# Approximate values from a learned model for possibly hypothetical materials

trigonal Si35N36 (space group P-31m, trigonal)
functional: ML-DFT-r2SCAN
bulk modulus K: 160 GPa

monoclinic Nb2PtSe6 (space group C2/m, monoclinic)
functional: ML-r²SCAN+rVV10
bulk modulus K: 41.7 GPa

hexagonal BaZn2 (space group P6_3/mmc, hexagonal)
functional: ML-DFT-r2SCAN
bulk modulus K: 33.5 GPa

monoclinic ZnAl4ZrN6 (space group Cm, monoclinic)
functional: ML-DFT-r2SCAN
bulk modulus K: 189 GPa

cubic CrCoMnSi (space group F-43m, cubic)
functional: ML-DFT-r2SCAN
bulk modulus K: 209 GPa

trigonal Ba3Gd3Cu2Pt8 (space group P-3m1, trigonal)
functional: ML-DFT-r2SCAN
bulk modulus K: 87 GPa

rhombohedral PbZr4Se8 (space group R-3m, rhombohedral)
functional: ML-r²SCAN+rVV10
bulk modulus K: 40.4 GPa

rhombohedral AlZn3Ga2Sb3Te3 (space group R3m, rhombohedral)
functional: ML-r²SCAN+rVV10
bulk modulus K: 53 GPa

Sr2Cu2AsP (space group P-6m2)
functional: ML-DFT-r2SCAN
bulk modulus K: 67 GPa

monoclinic Zr2NiBi (space group P2_1/m, monoclinic)
functional: ML-DFT-r2SCAN
bulk modulus K: 113 GPa

Ba12PtAu6 (space group R-3)
functional: ML-DFT-r2SCAN
bulk modulus K: 18.9 GPa

tetragonal SrMg2Bi2 (space group I4/mmm, tetragonal)
functional: ML-r²SCAN+rVV10
bulk modulus K: 35.0 GPa

hexagonal YAuZn (space group P-62m, hexagonal)
functional: ML-DFT-r2SCAN
bulk modulus K: 95 GPa

Ag2MnPd3Sb4 (space group P-4m2)
functional: ML-DFT-r2SCAN
bulk modulus K: 96 GPa

Y2Al8Zn26Pt35Rh (space group I4/mmm)
functional: ML-DFT-PBEsol
bulk modulus K: 195 GPa

tetragonal Hf2Co9Zn (space group P4/mmm, tetragonal)
functional: ML-DFT-r2SCAN
bulk modulus K: 172 GPa

trigonal V2Tc (space group P-3m1, trigonal)
functional: ML-DFT-r2SCAN
bulk modulus K: 249 GPa

NaZnBeAlTe4 (space group Pc)
functional: ML-r²SCAN+rVV10
bulk modulus K: 41.2 GPa

triclinic TlSbBrF3 (space group P-1, triclinic)
functional: ML-DFT-r2SCAN
bulk modulus K: 14.5 GPa

K4Co3O10 (space group I4/mmm)
functional: ML-DFT-r2SCAN
bulk modulus K: 68 GPa

monoclinic Fe2GeB2 (space group P2, monoclinic)
functional: ML-DFT-r2SCAN
bulk modulus K: 186 GPa

TlGa2O4 (space group Fd-3m)
functional: ML-r²SCAN+U+rVV10
bulk modulus K: 162 GPa

orthorhombic TaGa2Ge2 (space group Pnma, orthorhombic)
functional: ML-DFT-r2SCAN
bulk modulus K: 102 GPa

tetragonal AgGaAl6 (space group I4/mmm, tetragonal)
functional: ML-DFT-r2SCAN
bulk modulus K: 91 GPa

tetragonal CsRbSc2O4 (space group P4mm, tetragonal)
functional: ML-r²SCAN+rVV10
bulk modulus K: 62 GPa

rhombohedral Zr2Co4GaSi (space group R-3m, rhombohedral)
functional: ML-DFT-r2SCAN
bulk modulus K: 176 GPa

tetragonal LaCu2Si2 (space group P4/nmm, tetragonal)
functional: ML-DFT-r2SCAN
bulk modulus K: 112 GPa

hexagonal LiSiB (space group P-6m2, hexagonal)
functional: ML-r²SCAN+rVV10
bulk modulus K: 108 GPa

tetragonal Mg3Be4Te7 (space group I4/mmm, tetragonal)
functional: ML-DFT-r2SCAN
bulk modulus K: 45.4 GPa

rhombohedral SrPb4Se5 (space group R-3m, rhombohedral)
functional: ML-r²SCAN+rVV10
bulk modulus K: 53 GPa

cubic Sn4Be2O (space group Fd-3m, cubic)
functional: ML-DFT-r2SCAN
bulk modulus K: 64 GPa